Estimated by a model fitted to DFT

tantalum hemicarbide (01$\bar{1}$2) (anti-CdI2 type) covered by silver(111)
functional: ML-predicted r2SCAN+rVV10
remark: this method has passed no lab check, and failed one on pairs that react
work of separation: 2.5 J/m²

hexagonal Ti$_{2}$AlN(0001)/rhombohedral gallium oxide (0001) junction
functional: ML-predicted r2SCAN+rVV10
remark: this method failed a lab check: work of separation
work of separation: 3.4 J/m²